According to ML-r²SCAN+rVV10, SnO2-ended BaSnO$_3$ (001) with a Fe (110) overlayer (remark: this method failed a lab check) has a work of adhesion (at most twice the metal's surface energy) of 2.38 J/m². At the ML-r²SCAN+rVV10 level, Nb$_2$C (0001) with a W (110) overlayer (remark: this method failed a lab check) shows a work of adhesion (at most twice the metal's surface energy) of 5.9 J/m². At the ML-r²SCAN+rVV10 level, Zn(0001) on HfO2(100) (polar orthorhombic hafnia structure) (remark: this method failed a lab check) shows a work of adhesion (at most twice the metal's surface energy) of 0.52 J/m². At the ML-r²SCAN+rVV10 level, Co-ended CoSi (111) with a Sb (0001) overlayer (remark: this method failed a lab check) shows a work of adhesion (at most twice the metal's surface energy) of 0.59 J/m². According to ML-r²SCAN+rVV10, Al(111) on B-ended YB2(0001) (aluminium diboride structure) (remark: this method failed a lab check) has a work of adhesion (at most twice the metal's surface energy) of 1.93 J/m². At the ML-r²SCAN+rVV10 level, AgMg(110) on MoN-ended MoN(11−20) (δ-MoN structure) (remark: this method failed a lab check) shows a work of adhesion (at most twice the metal's surface energy) of 2.22 J/m². According to ML-r²SCAN+rVV10, ReB$_2$ (10−10) with a Ni (111) overlayer (remark: this method failed a lab check) has a work of adhesion (at most twice the metal's surface energy) of 4.88 J/m². According to ML-r²SCAN+rVV10, SnO (001) with a W (110) overlayer (remark: this method failed a lab check) has a work of adhesion (at most twice the metal's surface energy) of 1.69 J/m².